Machine-learning estimates, not calculations

LaRh (111) deposited on Ta2N (11-2-1) by estimated r2SCAN+rVV10 => work of interfacial separation 2.91 J m⁻²